This document contains no calculations or measurements, only machine-learned estimates of what each named method would give. Some random noise has been added.

Method: ML-estimated r2SCAN+rVV10; property: impurity-modified work of separation; structure: Au(111)/Ti-ended 211 MAX-type Ti2SC(0001) with 0.67 ML of F between film and substrate (remark: this method has passed no lab check, and failed one on pairs that react); value: about 0.81 J/m².
For the Au(111)/B-type pentoxide-type Nb2O5(111) boundary decorated with 1.2e15 atoms/cm² of Zr (remark: not checked against measurements), the relaxed work of adhesion at the ML-estimated r2SCAN level of theory is 2.6 J/m².
The ML-estimated r2SCAN number for the relaxed film-substrate work of separation of the Ir(111)/K2NiF4-type Sr2TiO4(001) junction incorporating S at 0.54 monolayer coverage (remark: not checked against measurements) is 0.2 J/m2.
The value we adopt for the ML-estimated r2SCAN+rVV10 relaxed work of adhesion of the interface between Mg(0001) and FeB-type TiB(210) containing 10.2 atoms of C per square nanometre (remark: this method has passed no lab check, and failed one on pairs that react) is 2.0 J/m2.
Entry for the Pt(111)/rutile-type SnO2(101) interface after the addition of 1.0e15 O atoms per square centimetre (remark: this method failed a lab check: a work of adhesion's change between two substrates): ML-estimated r2SCAN+rVV10 work of separation after relaxation = about 1.02 J/m².
